ML-r²SCAN+rVV10 with HSE06 band edges predicts that the Pd(111)/YVO4(110) (zircon structure) interface has a Schottky barrier to the conduction band of 0.76 eV.